| compound | symmetry | method | electron effective mass [m_0] |
|---|---|---|---|
| YErO₃ | P6₃cm, hexagonal | ML-HSE06 with spin-orbit coupling where it matters, over all directions | 0.63 |
| K₃Ga₅O₉ | C2/c, monoclinic | ML-r2SCAN+U | 0.37 |
| Rb5AuO2Te | P4/mmm | ML-r²SCAN | 0.89 |
| CuAs₂Cl | P3̄, trigonal | ML-r2SCAN+rVV10 | 0.44 |
| NaCeTa₂O₇ | P4/mmm, tetragonal | ML-r2SCAN+U | 0.60 |
| KHf2Cl6 | C2/m | ML-r2SCAN+U | 5.8 |
| Ca₃O₅ | Cmce, orthorhombic | ML-r²SCAN | 1.14 |
| U₃Si₆MoP₂O₂₈ | P1̄, triclinic | ML-r²SCAN | 37 |
| Bi₂MnScO₆ | C2/c, monoclinic | ML-r2SCAN+U | 2.61 |
| Rb₃Y(BiO₃)₂ | P3̄m1, trigonal | ML-r²SCAN | 1.01 |
| InHf₃F₁₅ | R3̄c, rhombohedral | ML-r²SCAN | 2.57 |
| Sr₁₂Fe₁₄O₃₃ | I4̄, tetragonal | ML-r2SCAN+U | 4.0 |
| ZnGaIO6 | P-31c | ML-r²SCAN | 0.31 |
| MgIn₂GeP₄ | I4̄2m, tetragonal | ML-r2SCAN, without spin-orbit coupling, over all directions | 0.182 |
| Sc₃TeAsSe₈ | Pcca, orthorhombic | ML-r2SCAN+rVV10 | 0.40 |
| Sr₅Dy₆O₁₄ | P2₁/c, monoclinic | ML-HSE06 with spin-orbit coupling where it matters, over all directions | 0.62 |
| Ca6Pd3Se8S4 | P21 | ML-r²SCAN | 0.71 |
| C₁₂H₄F₄I₂N₂ | P1̄, triclinic | ML-r2SCAN+rVV10 | 4.5 |
| Ca₄Eu₂PbI₈Br₆ | P2/m, monoclinic | ML-r2SCAN+rVV10 | 0.73 |
| TlSb(AsO4)2 | P-3 | ML-r²SCAN | 0.66 |
| ordered K₀.₅Rb₀.₅CeSe₂ | P1̄, triclinic | ML-r2SCAN+rVV10 | 22.3 |
| P₃₀H₂₂N₈O₂ | P1̄, triclinic | ML-r2SCAN+rVV10 | 2.9 |
| B₁₄H₁₆CS₄NO₂ | P2₁/c, monoclinic | ML-r2SCAN+rVV10 | 6.8 |
| Rb3VOF5 | I4mm | ML-r2SCAN+U | 16.2 |